Surrogate-model predictions (not first-principles results).

Crystal; Symmetry; Functional; Hole DOS effective mass [mₑ]
C5H5PtO4; P21, #4; ML-r2SCAN+rVV10; 8.0
Cs2Se2; Pbam; ML-r2SCAN+rVV10; 2.12
SrSiAs2; I-42d, #122; ML-r2SCAN; 0.297
MnZnH8N4; P42/nmc, #137; ML-r2SCAN+U+rVV10; 11.2